ML-HSE06 hybrid DFT gives a-S0.49Te0.23Si0.22Sb0.06 (remark: a learned potential made the glass) an estimated gap without tail states of 2.3 eV.
ML-r2SCAN+rVV10 predicts that Be(IO3)2 [C2/c, monoclinic] has an estimated band gap of 4.0 eV.
an ML model of a learned potential gives amorphous yttrium silicon oxynitride (Y0.56Si0.44O1.272N0.298) a density of 4.2 g/cm³.
ML-HSE06 + SOC gives the junction between Si1−xGex (x = 0.875) and Si1−xGex (x = 0.0625) on GaAs(001) (remark: this method failed a lab check) a hole barrier from the first layer into the second of 0.5 eV.